1. Sr3ScAg4 (P4/mmm, No. 123): ML-r2SCAN transverse contraction ratio 0.313
2. KYbSe2 (potassium ytterbium diselenide) (P63/mmc, No. 194): ML-r2SCAN+rVV10 transverse contraction ratio 0.256